A fitted model's guesses for materials that may not exist (not simulated directly):

| compound | space group | functional | hole mass [m_e] |
|---|---|---|---|
| C3HNa2N3O3 | C2/c | ML-r²SCAN+rVV10 | 10.4 |
| W4ThNa4O16 | I4_1/a | ML-r2SCAN | 13.7 |